Surrogate-model predictions

B₁₃C₂(011̄2) grown on YCu₅(0001) by ML-predicted r2SCAN+rVV10 -> W_sep 4.05 J/m2
La₂SiO₅(010) grown on KO(010) by ML-predicted r2SCAN+rVV10 -> W_sep 0.8 J/m2
Cmcm BaPd(010) on P63mc MgTe(10-10) by ML-predicted r2SCAN+rVV10 (remark: this method failed a lab check: work of separation) -> W_sep 1 J/m2
Sn(101) grown on ZrNi₃(101̄0) by ML-predicted r2SCAN+rVV10 -> W_sep 3.07 J/m2
NiSb(0001) grown on Cs₂Se₃(110) by ML-predicted r2SCAN+rVV10 (remark: this method failed a lab check: work of separation) -> W_sep 1.21 J/m2
P63/mmc Lu(10-10) on I4/mmm TiAl3(001) by ML-predicted r2SCAN+rVV10 -> W_sep 3.14 J/m2
PdTe(101̄1) grown on Ta₂C(011̄1) by ML-predicted r2SCAN+rVV10 -> W_sep 2.43 J/m2
LaZn₅(112̄1) grown on NbB(010) by ML-predicted r2SCAN+rVV10 -> W_sep 3.44 J/m2
Bi(011̄2) grown on YbSi₂(112̄1) by ML-predicted r2SCAN+rVV10 -> W_sep 0.89 J/m2
BaNbO₃(110) grown on WSe₂(0001) by ML-predicted r2SCAN+rVV10 (remark: this method failed a lab check: work of separation) -> W_sep 0.46 J/m2
Sn(100)/ZrSi(210) interface by ML-predicted r2SCAN+rVV10 (remark: this method has passed no lab check, and failed one on pairs that react) -> W_sep 1.64 J/m2
Sn(100) on Ta-ended TaN(10−12) (tungsten carbide structure) by ML-predicted r2SCAN+rVV10 (remark: this method has passed no lab check, and failed one on pairs that react) -> W_sep 2.99 J/m2
R-3m LiCoO2(0001) on I4122 CdAs2(110) by ML-predicted r2SCAN+rVV10 -> W_sep 1.09 J/m2
P-3m1 CaCd2Sb2(0001) on Cmcm AgCuS(001) by ML-predicted r2SCAN+rVV10 -> W_sep 0.99 J/m2
Mo(110)/Sn-terminated SrSnO₃(010) interface by ML-predicted r2SCAN+rVV10 (remark: this method failed a lab check: a work of adhesion's change between two substrates) -> W_sep 3.01 J/m2
FeAs₂(001) grown on BaSnO₃(110) by ML-predicted r2SCAN+rVV10 -> W_sep 1.56 J/m2
P6/mmm TiB2(10-12) on Fm-3m NbN(100) by ML-predicted r2SCAN+rVV10 -> W_sep 3.89 J/m2
Cs(100) grown on BeO₂H₂(011) by ML-predicted r2SCAN+rVV10 (remark: this method failed a lab check: work of separation) -> W_sep 0.33 J/m2
Ir(110) grown on BiPO₄(101̄0) by ML-predicted r2SCAN+rVV10 (remark: this method failed a lab check: work of separation) -> W_sep 1.58 J/m2
ScTe(101̄3) grown on SrZn₂As₂(0001) by ML-predicted r2SCAN+rVV10 (remark: this method failed a lab check: work of separation) -> W_sep 1.26 J/m2
RbCl(110) grown on BiPO₄(101̄0) by ML-predicted r2SCAN+rVV10 -> W_sep 0.62 J/m2
Ir₃Si(001) grown on cubic ZnS(110) by ML-predicted r2SCAN+rVV10 (remark: this method failed a lab check: work of separation) -> W_sep 1.8 J/m2
ScSb(100) grown on InAs(110) by ML-predicted r2SCAN+rVV10 (remark: this method failed a lab check: work of separation) -> W_sep 0.82 J/m2
cubic CdSe(111)A grown on cubic GeTe(111) by ML-predicted r2SCAN+rVV10 -> W_sep 0.63 J/m2
Pm-3m LaZn(110) on P63mc ZnO(10-10) by ML-predicted r2SCAN+rVV10 (remark: this method failed a lab check: work of separation) -> W_sep 2.56 J/m2
I-42m Cu2CdSiTe4(001) on I-42d CuInTe2(001) by ML-predicted r2SCAN+rVV10 -> W_sep 0.64 J/m2
Pd₂Si(101̄0) grown on Rh(110) by ML-predicted r2SCAN+rVV10 -> W_sep 4.12 J/m2
P6/mmm YSi2(10-11) on R-3m NaInSe2(01-12) by ML-predicted r2SCAN+rVV10 (remark: this method failed a lab check: work of separation) -> W_sep 0.63 J/m2
Co₂MnSi(211) grown on Ag₃Sn(021) by ML-predicted r2SCAN+rVV10 -> W_sep 2.51 J/m2
YAlO₃(001) grown on BaAu₂P₄(001) by ML-predicted r2SCAN+rVV10 -> W_sep 0.81 J/m2
orthorhombic CsPbBr₃(010) grown on RbI(100) by ML-predicted r2SCAN+rVV10 -> W_sep 0.28 J/m2
P63/mmc Mg(0001) on Pm-3n Nb3Ge(111) by ML-predicted r2SCAN+rVV10 -> W_sep 2.09 J/m2